# A fitted model's guesses for materials that may not exist (not first-principles results)

When monolayer GeSe on Pt3Sn(111) is calculated with ML-r2SCAN+rVV10, the unrelaxed work of separation is 1.69 J/m². We ran ML-r2SCAN+rVV10 on the copper(100)–monolayer tungsten diselenide interface and found that its unrelaxed work of separation is 0.86 J/m². When the titanium(0001)–monolayer bismuth telluride interface is calculated with ML-r2SCAN+rVV10, the unrelaxed work of separation is 3.75 J/m². We ran ML-r2SCAN+rVV10 on the iridium ditelluride–monolayer tungsten diselenide interface and found that its unrelaxed work of separation is 0.32 J/m².